These calculated values have been blurred a little, so none is exact

compound & case & method & pair binding energy for Si$_{La}^{+}$ + Zr$_{La}^{+}$ -> (Si$_{La}$-Zr$_{La}$)$^{2+}$ (energy released on pairing) [eV] \\
\hline
hexagonal lanthana & pair made of Si on the La site and Zr on the La site & approximate HSE06 hybrid DFT & 0.22 \\